Approximate values: calculated results with some random noise added.

The approximate r2SCAN+rVV10 with HSE06 band edges result for the valence band discontinuity ΔE_v (positive if higher in the film) of ruthenium diphosphide (101)/cubic cadmium sulfide (100) is about 1.13 eV.
In this work, the valence band discontinuity ΔE_v (positive if higher in the film) for calcium hydride (001)/cubic carbon(110) at the approximate r2SCAN+rVV10 with HSE06 band edges level is -0.2 eV.
Next is ceria(110)/lithium nitride (101̄0), where approximate r2SCAN+rVV10 with HSE06 band edges puts the valence band discontinuity ΔE_v (positive if higher in the film) at -1.8 eV.
The approximate r2SCAN+rVV10 with HSE06 band edges result for the valence band discontinuity ΔE_v (positive if higher in the film) of strontium sulfide (100)/IGZO(112̄0) is 1.1 eV.
If approximate r2SCAN+rVV10 with HSE06 band edges is used for BaCu₂Se₂(001)/tetragonal lead titanate (100), the resulting valence band discontinuity ΔE_v (positive if higher in the film) is about 2.53 eV.
The approximate r2SCAN+rVV10 with HSE06 band edges number for the valence band discontinuity ΔE_v (positive if higher in the film) of F-43m CdTe(111)B on R3m MoS2(0001) is about 0.82 eV.
Modelling P-4m2 InGaP2(100) [zincblende (110)] on Fm-3m RbH(100) with approximate r2SCAN+rVV10 with HSE06 band edges, one finds that the valence band discontinuity ΔE_v (positive if higher in the film) is 1.29 eV.
The approximate r2SCAN+rVV10 with HSE06 band edges data give the valence band discontinuity ΔE_v (positive if higher in the film) for ScAlN₂(110) [wurtzite (10-10)]/RbLaO₂(0001) as about -1.9 eV.
Applied to R-3m NaLuS2(10-14) on R-3m CaCN2(01-12), approximate r2SCAN+rVV10 with HSE06 band edges gives the valence band discontinuity ΔE_v (positive if higher in the film) as 0.3 eV.
Method: approximate r2SCAN+rVV10 with HSE06 band edges; property: valence band discontinuity ΔE_v (positive if higher in the film); structure: P63/mmc WS2(0001) on R-3 ZnTiO3(0001); value: about 0.68 eV.
Question: For GST(0001)/silver zinc tin sulfide (110), what is the valence band discontinuity ΔE_v (positive if higher in the film) in approximate r2SCAN+rVV10 with HSE06 band edges? Answer: 0.2 eV.
The approximate r2SCAN+rVV10 with HSE06 band edges result for the valence band discontinuity ΔE_v (positive if higher in the film) of I4/mmm Bi2O2Se(101) on C2/m HgCdO2(010) is 1.34 eV.
